Crystal  Space group  System  Functional  Remark  Result
melt-quenched amorphous GeSiS (atomic ratio Ge:Si:S = 32:12:56)  -  -  ML-r2SCAN+D3  a learned potential made the glass  energy of formation per atom -0.34 eV/atom
Pd(111)/anti-CdI2-type Nb2C(01−11) stack  -  -  ML-r2SCAN+rVV10  this method failed a lab check  W_sep 4.27 J/m²
Ca2NbO4Cl  #57  V_O  ML-r2SCAN with HSE06 band edges  further charges may be stable  charge-state transition level (+1/0) referenced to the VBM 3.93 eV
MnO2(0001)  #164  -  ML-r2SCAN+U  -  E_vac − E_VBM 8.56 eV
amorphous SiO2–HfO2 dielectric stack whose La–Ce–O interlayer contains 10.9×10¹⁴ cations per square centimetre (50% La and 50% Ce)  -  -  ML-r²SCAN  a learned potential made the glass; this method failed a lab check; the HfO2 is largely crystalline  threshold-voltage change (ΔV_TH) -0.543 V
Ca3B2N4  #15  Tb_Ca, at the chemical potential limit most favorable to the defect  ML-r2SCAN with HSE06 band edges  further charges may be stable  formation energy for E_F in the middle of the band gap -0.23 eV
H2SnF6(110)  #136  from the bulk band edges  ML-r²SCAN  -  E_vac − E_VBM 11.03 eV
Cu(111) on TiO2(001) (anatase structure)  -  -  ML-r2SCAN+rVV10 with HSE06 band edges  -  barrier height Φ_Bn 0.18 eV
La2MgTi2Zn6Ga2Au  #2  -  ML-r²SCAN  -  plasma frequency ω_p 2.29 eV
melt-quenched amorphous Zr–Hf–Al–Si–O–N (26.7 at.% Zr, 5.6 at.% Hf, 4 at.% Al, 3.6 at.% Si, 25.3 at.% O and 34.9 at.% N)  -  -  ML-r²SCAN  a learned potential made the glass  static dielectric constant 25.6
RbSc2AsO6  #148  -  ML-r²SCAN  -  predicted E_gap 4.13 eV
Li25Zr12CN23(001)  #8  -  ML-r²SCAN  -  specific surface energy 0.76 J/m²